# Predictions of a model fitted to DFT for known or invented materials

W$_{4}$LuMg$_{2}$FeO$_{16}$ [C2, monoclinic], (100) slab
functional: ML-RPBE
adsorption energy of CO by RPBE: -0.63 eV

Sc$_{6}$As$_{2}$Se [C2/m, monoclinic], (310) slab
functional: ML-RPBE
adsorption energy of O by RPBE: -3.57 eV

MgTi$_{2}$N$_{3}$ (magnesium titanium nitride) [C2/m, monoclinic], (11$\bar{2}$) slab
functional: ML-r²SCAN
adsorption energy of OOH by r2SCAN: 2.62 eV

Ga$_{5}$As$_{3}$Te$_{3}$ [Pmm2, orthorhombic], (010) slab
functional: ML-r²SCAN
adsorption energy of H by r2SCAN: 0.03 eV

Rb$_{4}$Sb$_{6}$Te$_{3}$S$_{2}$ [P31m, trigonal], (10$\bar{1}$0) slab
functional: an ML model of the study of adsorption in HSE06 (starting from r2SCAN+rVV10's structures)
adsorption energy of CO by HSE06: -0.16 eV

KPt$_{4}$Sn$_{4}$ intermetallic [I422, tetragonal], (100) slab
functional: ML-RPBE
adsorption energy of C by RPBE: 3.61 eV

K$_{3}$MoP$_{2}$O$_{8}$ [P$\bar{3}$m1, trigonal], (02$\bar{2}$1) slab
functional: ML-RPBE
adsorption energy of Cl by RPBE: -1.31 eV

ScHf2NaC2N2 [R3m], (01-18) surface
functional: ML-RPBE
adsorption energy of O by RPBE: -1.57 eV